A fitted model's guesses for materials that may not exist (not first-principles results)

Crystal & Method & Remark & Result \\
\hline
Mo$_3$Ge in contact with CdZnTe$_2$ (001) & ML-r2SCAN with HSE06 band edges & this method failed a lab check & electron barrier 0.83 eV \\
30.1Al$_2$O$_3$–52.9SiO$_2$–16.9Y$_2$O$_3$ glass (mol%) & ML-r2SCAN+rVV10 & a learned potential made the glass & Young's modulus 102 GPa \\